BiIn3Te6 in P1 | ML-r²SCAN+rVV10 | estimated bandgap: 0.87 eV
orthorhombic AgNa5P2 in #31 | ML-r2SCAN | estimated bandgap: 1.06 eV
hexagonal Co2Rh3 in #194 | ML-r2SCAN | estimated bandgap: 0.00 eV
rhombohedral ClN7P3PaTi in #166 | ML-r²SCAN+rVV10 | estimated bandgap: 0.05 eV
tetragonal Ir3Ni2P4Pd3 in #99 | ML-r2SCAN | estimated bandgap: 0.00 eV
cubic Al2Mo3Si in #213 | ML-r2SCAN | estimated bandgap: 0.00 eV
Zn12Zr5Ti7N24 in C2 | ML-r2SCAN | estimated bandgap: 1.88 eV
hexagonal AlAu2Hf in #194 | ML-r2SCAN | estimated bandgap: 0.00 eV
orthorhombic CsH12Mn2TlZn2 in #26 | ML-r2SCAN | estimated bandgap: 1.72 eV
tetragonal Na3NbO2S in #99 | ML-r²SCAN+rVV10 | estimated bandgap: 0.28 eV
triclinic BaF6W in #2 | ML-r²SCAN+U | estimated bandgap: 2.33 eV
hexagonal Ag2Ni3PtSr2 in #189 | ML-r2SCAN | estimated bandgap: 0.00 eV
Ir2Ag3 in I4/mmm | ML-r²SCAN+rVV10 | estimated bandgap: 0.00 eV
orthorhombic HfIrNiRu in #47 | ML-r2SCAN | estimated bandgap: 0.00 eV
rhombohedral Br2Cl2F2GeRb2 in #148 | ML-r²SCAN+rVV10 | estimated bandgap: 3.08 eV
Fe4CoGa4 in I4/mmm | ML-r2SCAN | estimated bandgap: 0.00 eV